Estimates, from a fitted model

# ML-estimated band gap [eV]
LaMnO₆Re: 1.41
Sr3F3Bi0.8Au0.2S3: 1.71
VAgSe₂: 0.45
KCu₂BBr₂Se₃: 2.63
CsPbI0.66Cl2.34 [Pnma]: 2.50
Sc₀.₀₁Rh₀.₉₉F₃: 2.48
K₂.₉Tl₀.₁V₃O₈: 1.44
Sr₀.₉Ba₀.₁Rb₄B₂O₆: 4.54
IrBaVO₅: 0.72
RbDyZnSe₃: 2.49
Cs2AgBi0.2As0.8Br6: 2.19
CsGaS1.95O0.05: 3.74
Ba₂NiMo₀.₆W₀.₄O₆: 2.44
AlAs0.01P0.99: 2.44
Sr₆Ag₂GeSb₂S₁₂: 2.22
Na₀.₁₅Tl₀.₈₅Si₃O₃: 2.55
Sr₀.₅₃Mg₀.₄₇I₂ [Pbca]: 4.94
NaAu3As2S10: 1.93
RbTmTi₂O₆: 3.29
FeGa₂.₉Al₀.₁: 0.41
RbPbCO₃F [P-6m2]: 4.32
Al0.08Zn0.92CuS2: 1.90
Cu1.75Ni0.25O: 2.41
Cr0.98Al0.02F3: 4.11